Machine-learning estimates, not calculations

We ran ML-HSE06 on O at an interstitial site in the first coordination shell of an extra Cu atom between lattice sites in HfO2 (Pca21) and found that its charge-conserving binding energy for Cu_i(+2) + O_i(+1) → Cu_i–O_i(+3) is 0.04 eV.